| Crystal | Symmetry | System | Theory | Remark | Result |
|---|---|---|---|---|---|
| film of RuAl(110) on PdSi(011) | - | - | ML-r²SCAN+rVV10 | this method failed a lab check | work of separation W_sep 3.36 J/m² |
| Th3OsC3 | P4/mmm | - | ML-DFT (r2SCAN) | - | bulk modulus 152 GPa |
| Fe5Ga2N | Pbam, orthorhombic | (041) face | ML-RPBE | - | O adsorption energy (RPBE) -0.35 eV |
| MgAl2GeP4 | I-42m, tetragonal | - | ML-G0W0 with spin-orbit coupling | - | estimated band gap 2.43 eV |
| Na3Pb(NO3)(P2O7)·3H2O | P21/m, monoclinic | - | ML-DFT (r2SCAN) | - | estimated band gap 3.77 eV |
| Ba2PdPt3Se4S10 | P212121, orthorhombic | - | ML-hybrid DFT (HSE06) | - | estimated band gap 2.06 eV |
| amorphous C30H35Si25N10 at 2.228 g/cm³ | - | - | ML-r²SCAN+rVV10 | a learned potential made the glass | Young modulus 147 GPa |
| Nd2O3 | C2/m, monoclinic | - | ML-DFT (r2SCAN) | without LO-TO splitting | ω_max(Γ) 558 1/cm |
| KCd6ScTe8 | P-3m1 | - | ML-DFT (r2SCAN) | - | electronic part of the relative permittivity (εel) 7.31 |
| Cu2GeTeS2 | Imm2, orthorhombic | Mg-on-Cu substitution (MgCu) | an ML model of the study of a defect (r²SCAN, against HSE06's band edges) | further charges may be stable | energy of formation of the defect with the Fermi energy at the gap centre, in the growth limit that favours it 0.77 eV |
| Al3TlGa3CuO12 | P-3m1, trigonal | temperature: 300 | ML-DFT (r2SCAN) | - | κL (avg., isotopically pure, 300 K, r2SCAN-BTE) 14.1 W/(m K) |
| a-Ge0.15Sb0.41Te0.44 | - | - | ML-r²SCAN+rVV10 | a learned potential made the glass | Young modulus 24.8 GPa |